# Output of a DFT surrogate for materials that may not exist (not calculations)

With ML-r2SCAN+rVV10, we obtain for Li₂NaAgSe₂ (space group Ibam) a density ρ of 4.23 g cm⁻³.

With ML-r²SCAN, we obtain for LiIn₂Al₃S₈ (space group Imm2) a highest longitudinal piezoelectric coefficient g of 30 mV m/N.

With ML-r²SCAN, we obtain for MgCdZn2S4 (space group I-42m) (at 300 K) an ω at 90% κph accumulation of 92 1/cm.

Calculations on La₂MgGa₄Al₃ (space group P4̄2₁m) with ML-r²SCAN yield an optical reflectivity R at 450 nm of 59.6 %.

Calculations on Mg₂IrZn₃ (space group R3̄m) with ML-r²SCAN yield a single-crystal elastic constant C13 of 68 GPa.

With ML-r²SCAN, we obtain for a neutral Ge vacancy in Cr2Ge (space group C2/m) (Ge-rich) an E_f (unrelaxed) of 1.88 eV.

Calculations on Mn₂Se₃Pt (space group Cmmm) with ML-r²SCAN yield an ε″(633 nm) of 12.4.

With ML-r2SCAN+U shifted to the HSE06 gap, we obtain for CsMnCrF₆ (space group P1̄) a real refractive index (589 nm) of 1.54.

With ML-r²SCAN, we obtain for a (101̄0)-oriented Zr₂GeC surface (space group P6₃/mmc) a directionally averaged tensile surface stress of 1.39 N/m.

With ML-DD-RSH-CAM, we obtain for Y on Ce's site in CaCeS3 (space group Pnma) (remark: further charges may be stable) an Ec − ε(0/-1) of 1.63 eV.

With ML-r2SCAN+U, we obtain for Ba₄Mn₂O₁₁ (space group P1̄) an elastic modulus (E) of 63 GPa.

Calculations on Sc₁₅Co₃Te₂Pd₆Rh₃ (space group P4/nmm) with ML-r²SCAN yield an estimated E_gap with SO coupling of 0.00 eV.

With ML-r2SCAN+rVV10, we obtain for CuZnZrSb₃ (space group C2/m) an atomisation energy per atom of 3.61 eV atom⁻¹.

Calculations on MoReSi₂ (space group P2₁) with ML-r²SCAN yield a Re(ε) at 633 nm of 10.3.

With ML-r²SCAN, we obtain for a neutral Mn vacancy in Mn3Al9Fe (space group P63/mmc) (Mn-rich) a change in net magnetisation of 1.69 μ_B.

Calculations on MoS₃ (molybdenum trisulfide) (space group P2₁/c) with ML-r2SCAN shifted to the HSE06 gap yield a direct absorption onset at α = 1 μm⁻¹ of 1.57 eV.